Estimated by a model fitted to DFT

{"formula": "Ge(111) [Fd-3m] covered by Ni2B(101) [I4/mcm]", "xc": "surrogate r2SCAN+rVV10", "remark": "this method failed a lab check: work of separation", "ideal work of separation (W_sep) [J m⁻²]": 2.7}